crystal  symmetry  case  theory  remark  result
iridium (111) (Fm-3m)/calcium selenide (100) (Fm-3m)  -  -  ML-r²SCAN+rVV10  -  shortest interfacial contact distance 2.6 Å
Sc12Fe2Re2ClO3  Fm-3m  -  ML-DFT (r2SCAN)  -  spectral reflectance R(λ) at 650 nm 50 %
Zr5V3Pt10  Cmmm  -  ML-DFT (r2SCAN)  -  lowest bare plasma energy over all polarisations 2.1 eV
Ba2CuAlSe5  Cmc21  -  ML-r²SCAN+rVV10  -  spin polarization of the density of states at the Fermi level -9 %
Nb2CoSi2GeIr2  R3m  -  ML-DFT (r2SCAN)  -  daylight transmittance of a 10 nm film 19 %
CaB4O6Cl2  P-1  T/K = 300  ML-DFT (r2SCAN)  -  frequency ω at which the normalized cumulative κ_L reaches 50% 154 1/cm
AlNbO4  Amm2  -  ML-DFT (r2SCAN)  -  gap to the next-higher conduction band 1.0 eV
Pd3Cu2Sc3  Immm  -  ML-DFT (r2SCAN)  -  spectral reflectance R(λ) at 550 nm 43 %
holmium monosulfide (100) (Fm-3m)/copper (111) (Fm-3m), lattice match 2  -  -  ML-r²SCAN+rVV10  -  ΔΦ (HoS relative to Cu) -2.5 eV
CaNiAl5  P4/mmm  -  ML-DFT (r2SCAN)  probably metallic, and in good metals electrons carry most of the heat  minimum lattice contribution to the thermal conductivity 1.4 W/m-K
Ag3GaSn4  Pmmm  -  ML-DFT (r2SCAN)  -  modulus of elasticity 36 GPa
SrPd9Ti2  I4_1/amd  -  ML-DFT (r2SCAN)  -  absorption cross section per particle volume (C_abs/V) for a small sphere immersed in water, 700 to 1350 nm 3.5 μm²/μm³
NbMnAl2  P4/mmm  -  ML-DFT (r2SCAN)  -  dip position in the reflection spectrum 457 nm
B2CO  I-42d  at 300 K  ML-DFT (r2SCAN)  -  thermal diffusivity due to phonons 47 mm²/s
K3Tl2LuO6  C2/m  -  ML-r²SCAN+SOC  -  bandgap (r2SCAN, SOC included) 1.7 eV
HfMn6Si9Te20  P2_1/m  -  ML-DFT (r2SCAN)  -  lattice vibrational free energy at 298 K -40 meV/atom